Crystal & Symmetry & Case & Functional & E_mig [eV] \\
\hline
ordered Ba1.5Sr1.5Ga2 & Amm2, No. 38 & vacancy-mediated barium self-diffusion, path: the easiest & ML-r²SCAN on a learned potential's paths & 0.49 \\
CoB & Pnma & B migration by the vacancy mechanism, path: the easiest & ML-r²SCAN on a learned potential's paths & 1.02 \\
B3 Nb2 & Cmcm, No. 63 & interstitial boron diffusion, path: the easiest & ML-r²SCAN on a learned potential's paths & 1.67 \\
Tm2S3 & Fddd & S migration by the vacancy mechanism, charge: -2, path: the easiest & ML-r²SCAN on a learned potential's paths & 1.71 \\
Cd4Mn3O10 & P6322 & Cd migration by the vacancy mechanism, charge: 2, path: the easiest & ML-r²SCAN+U on a learned potential's paths & 0.93 \\
ordered Ge0.125Si0.875O2 & Immm, No. 71 & vacancy-mediated oxygen self-diffusion, ion charge: -2, path: the easiest & ML-r²SCAN on a learned potential's paths & 1.94 \\
H1 La1 Ni1 Sn1 & Pnma, No. 62 & vacancy-mediated hydrogen self-diffusion, path: the easiest & ML-r²SCAN on a learned potential's paths & 0.95 \\
ordered inverse spinel dimagnesium titanate & - & vacancy-mediated oxygen self-diffusion, ion charge: -2, path: the easiest & ML-HSE06 on a learned potential's paths & 0.75 \\
Be1 O4 Ru1 & P2/c, No. 13 & interstitial beryllium diffusion, ion charge: 2, path: the easiest & ML-r²SCAN on a learned potential's paths & 0.76 \\
Mo1 S4 Sr1 & P42/n, No. 86 & vacancy-mediated strontium self-diffusion, ion charge: 2, path: the easiest & ML-r²SCAN on a learned potential's paths & 1.26 \\
MgNb2O6 & C2/c & O migration by the vacancy mechanism, charge: -2, path: the easiest & ML-r²SCAN on a learned potential's paths & 0.79 \\
Bi2 F2 O9 Rb2 Te3 & Cm, No. 8 & interstitial fluorine diffusion, ion charge: -1, path: the easiest & ML-r²SCAN on a learned potential's paths & 0.40 \\
Ca1 Ga2 O5 Sr1 & C2/c, No. 15 & vacancy-mediated strontium self-diffusion, ion charge: 2, path: the easiest & ML-HSE06 on a learned potential's paths & 2.38 \\
Ba2 O6 Tc1 Th1 & Fm-3m, No. 225 & interstitial technetium diffusion, ion charge: 2, path: the easiest & ML-r²SCAN on a learned potential's paths & 1.35 \\
Be1 Cu2 Ge1 Se4 & I-42m, No. 121 & interstitial copper diffusion, ion charge: 1, path: the easiest & ML-HSE06 on a learned potential's paths & 0.18 \\
Dy6 O12 W1 & R-3, No. 148 & vacancy-mediated oxygen self-diffusion, ion charge: -2, path: the easiest & ML-r²SCAN on a learned potential's paths & 1.05 \\